At the ML-r²SCAN+rVV10 level, a-Ta₇Ge₃₃Se₆₀ (remark: a learned potential made the glass) shows a Young's modulus of 22.5 GPa.
According to ML-HSE06 + SOC, the Al₀.₃₁₂₅In₀.₆₈₇₅P/AlP₀.₂₅As₀.₇₅ interface, pseudomorphic on GaAs(001) (remark: this method failed a lab check) has an electron barrier from the first layer into the second of -0.26 eV.
According to ML-HSE06 + SOC, the InSb/Cd₀.₆₈₇₅Hg₀.₃₁₂₅Te interface, pseudomorphic on CdTe(110) (remark: this method failed a lab check) has a hole barrier from the first layer into the second of 0.50 eV.
According to ML-r²SCAN+rVV10, PtAu2O5 in P21/c has an estimated band gap of 0.48 eV.
According to ML-DFT-r2SCAN, RaAgF6 in R-3m has a bulk modulus of 49.7 GPa.
According to ML-r²SCAN+rVV10, a-Sb₆₇Se₃₃ (remark: a learned potential made the glass) has a Young's modulus of 26.8 GPa.
At the ML-r²SCAN+rVV10 with HSE06 band edges level, Sr(111)/MgO(001) shows an electron barrier of 2.13 eV.
At the ML-r²SCAN+rVV10 level, TaAs₂(100) deposited on GdTaO₄(001) (remark: this method failed a lab check) shows a work of separation of 1.15 J/m².
According to ML-r²SCAN with HSE06 band edges, La vacancy in La3InSe6 in R3 (in the growth that favours it most) (remark: further charges may be stable) has a formation energy with Fermi level in mid gap of 1.71 eV.
According to ML-DFT-r2SCAN, Na1 S2 Sc1 in R3̄m has an electronic permittivity of 5.43.
At the ML-r²SCAN+rVV10 with HSE06 band edges level, Ti₅Si₄(001) on hexagonal MoTe₂(0001) (remark: this method failed a lab check) shows an electron barrier of 0.36 eV.
According to ML-DFT-r2SCAN, iridium containing dissolved molybdenum at 800 kelvin has a free energy of segregation to grain boundaries of -0.15 eV.